Estimated by a model fitted to DFT

## I4/mcm Cr5B3(101) on P4/nmm BiOCl(001)
surrogate r²SCAN+rVV10 results
remark: this method failed a lab check: work of separation
separation work: 0.87 J/m²

## L21 Co2FeAl(100) grown on tetragonal Ni3P(110)
surrogate r²SCAN+rVV10 results
separation work: 3.4 J/m²

## Im-3m Cs(100) on P-6m2 ZrTe(10-10)
surrogate r²SCAN+rVV10 results
separation work: 0.84 J/m²

## Fm-3m LaN(100) on P-4m2 AlInP2(112) [zincblende (110)]
surrogate r²SCAN+rVV10 results
separation work: 0.72 J/m²

## Pm-3m SmRh(100) on Fd-3m PrMg2(110)
surrogate r²SCAN+rVV10 results
separation work: 3.22 J/m²

## orthorhombic Ru2Si(010) grown on cubic CdSe(110)
surrogate r²SCAN+rVV10 results
remark: this method failed a lab check: work of separation
separation work: 1.59 J/m²

## Pm-3n Nb3Au(110) on I4/m XeIF7(001)
surrogate r²SCAN+rVV10 results
remark: this method failed a lab check: work of separation
separation work: 4.83 J/m²

## TiAl(101) on CeO2(111) (fluorite structure)
surrogate r²SCAN+rVV10 results
remark: this method failed a lab check: a work of adhesion's change between two substrates
ideal work of separation (W_sep): 2.75 J/m²